Machine-learning estimates, not calculations

zinc-blende ZnSe [F-43m], complex of a N-on-Se substitution and a Fe interstitial by estimated HSE06 hybrid DFT → association energy (positive = bound) for neutral defects 2.45 eV